O$_{2}$Fe$_{3}$Rh (space group R-3m); ML-r²SCAN; estimated bandgap energy: 0.00 eV
AlCoIr$_{14}$ intermetallic (space group Amm2); ML-r²SCAN; room-temperature resistivity: 37.1 μΩ-cm